ML estimates for known or invented materials (not simulated directly).

Calculations on HgAs (R-3m) with ML-DFT-r2SCAN yield an electronic permittivity by r2SCAN of 15.5. Calculations on the monoclinic Ag2SiS3 (10-1)/cubic CoSi2 (111) interface with ML-r²SCAN+rVV10 (remark: this method failed a lab check) yield a work of separation of 0.98 J/m². Calculations on the In0.625Al0.0625Ga0.3125P/Al0.375In0.625P interface, (001) orientation, at the in-plane lattice constant of GaAs with ML-HSE06 + spin-orbit coupling (remark: this method failed a lab check) yield an electron barrier from the first layer into the second of 0.21 eV. Calculations on orthorhombic Ba4AlON3 (No. 61) with ML-DFT-HSE06 yield an estimated band gap of 2.08 eV. Calculations on rhombohedral ordered Mg2Sn0.5Si0.5 (No. 166) with ML-DFT-r2SCAN yield a hole mass of 0.323 m_e. With ML-r²SCAN+rVV10 with HSE06 band edges, we obtain for monolayer ZrS2 on In(001) (remark: this method failed a lab check) an electron barrier of 0.31 eV. Calculations on a neutral O vacancy in Fe6TiO8 (Fm-3m) (O-rich) with ML-DFT-HSE06 yield a formation energy of 4.71 eV. With ML-DFT-HSE06, we obtain for Rb2MgAuAs (P-1) an estimated band gap of 0.91 eV. With ML-r²SCAN+rVV10, we obtain for F-43m ZnSe(100) on I4/mmm Tb2O2Te(102) (remark: this method failed a lab check) a work of separation of 0.91 J/m². Calculations on the (010) surface of Na2MgHf2S6 (C2/m) with ML-DFT-r2SCAN yield a surface energy of 0.56 J/m2. Calculations on the Ti5Ge3/InAlAs2 (001) contact with ML-DFT-r2SCAN yield an interface energy of 0.42 J/m². With ML-r²SCAN+rVV10 with HSE06 band edges, we obtain for an α-NaFeO2-type KBiS2 (10-11)/orthorhombic Bi2MoO6 (100) junction, fit 2 a valence offset (film less substrate) of 1.64 eV. Calculations on hexagonal SrNi5 (No. 191) with ML-DFT-PBEsol yield a bulk modulus of 133 GPa. With ML-DFT-r2SCAN, we obtain for amorphous Si65La19Ta16 oxynitride with 23% N (remark: a learned potential made the glass) an estimated gap with tail states of 2.98 eV. With ML-r²SCAN and HSE06, we obtain for triclinic C11H16N4O (No. 2) an electronic permittivity of 2.72. With ML-DFT-r2SCAN, we obtain for a (0001)-oriented rhombohedral Y2Cd14Ga3 surface (No. 166) an adsorption energy of O by r2SCAN of 0.21 eV.